Please note that all values here are machine-learned estimates of the indicated method's results, not actual calculations or measurements. Some random noise has been added.

Here the relaxed film-substrate work of separation for the Pb (001)/B-ended NbB$_2$ (0001) interface after the addition of 3.0 boron atoms per square nanometre (remark: this method has passed no lab check, and failed one on pairs that react) is given by estimated r2SCAN+rVV10 as 1.0 J/m².
At the estimated HSE06 level, the E_bind for neutral pair from neutral constituents (positive means attraction) for tantalum at a substitutional site next to magnesium at a substitutional site (Ta_Ge–Mg_Ge) in germanium is 2.0 eV.
This section concerns the Hf (hcp)/Si (001) heterointerface hosting an extra boron atom between lattice sites (remark: an idealized interface), whose dopant segregation energy (positive if the dopant prefers the semiconductor interior to every interface site) in estimated r2SCAN is -4.6 eV.
For antimony substituting for Si at an interface site in the PdSn/Si (111) stack (remark: an idealized interface), the segregation energy at the estimated r2SCAN level of theory is about -1.2 eV.
When a defect pair of germanium-site vanadium and the sulfur interstitial in zinc-blende Si0.5Ge0.5 (modeled as an ordered alloy) is treated with estimated HSE06, the binding energy (positive if they attract) (between neutral defects) is 2.03 eV.
Question: For the TiN (001)/TaSi$_2$ (10$\bar{1}$1) boundary decorated with oxygen impurities at 9.0e14 cm⁻² (remark: this method has passed no lab check, and failed one on pairs that react), what is the relaxed separation energy per unit area in estimated r2SCAN+rVV10? Answer: 1.7 J/m².
Property: relaxed adhesion energy (work per area to split the interface, minimized over which surface keeps the impurity); system: Fe (110) deposited over 7.4 atoms of oxygen per square nanometre on WO$_3$ (001) (remark: this method failed a lab check: a work of adhesion's change between two substrates); estimated r2SCAN+rVV10 value: 0.7 J/m².
Estimated HSE06 predicts the neutral-interstitial binding energy for the iron interstitial bound to the dopant-decorated vacancy In2V in elemental silicon-I to be about 2.1 eV.
